Surrogate-model predictions for real and hypothetical materials (not first-principles results)

[ML-r2SCAN with HSE06 band edges] TiCu₂Se₃ (C2/m), H in an interstitial position (Hᵢ) (remark: further charges may be stable): transition level above valence band (+1/0) = 0.66 eV